Estimates, from a fitted model

For each compound: ML-estimated thermal conductivity [W m⁻¹ K⁻¹]; ML-estimated Debye temperature [K]; ML-estimated heat of formation [eV/at.]; ML-estimated bulk modulus K [GPa]; ML-estimated atomic volume [Å³]
Ag1 Ga2 Li1 S4 (I-42d) = 1.84 299 -0.94 59 20.6
Cd0.66Co0.34Te = 1.52 169 -0.34 40.1 29.8
Ho6 Ni1 Te2 = 2.73 191 -0.86 60 26.1
K0.04Na0.96NbO3 = 2.87 493 -2.71 126 12.15
Be3As2 = 16.2 495 -0.28 83 14.31
Cs3 I7 Ti1 = 0.345 96.0 -1.37 9.9 45.7
Li5Nb3SiO12 = 1.80 541 -2.81 97 10.89
H1 Nb1 O1 Se1 = 7.5 306 -1.40 65 13.43
Bi2 Cd1 Te4 = 0.87 157 -0.26 35.8 32.8
Ba4 Hf3 S10 = 1.02 272 -2.12 71 25.8
Nd1 Ni1 Sb1 = 6.1 260 -0.96 85 22.1
Br7 Cs1 Sm2 = 0.445 130 -2.23 15.8 34.6
As6 Be4 Sr2 Zn3 = 3.52 355 -0.58 67 18.97
SeTe2 = 1.53 155 -0.03 20.1 30.6
LuScO3 = 3.33 492 -3.91 178 12.04
Cr1 H4 S6 Sr1 = 1.04 260 -0.71 26.4 17.91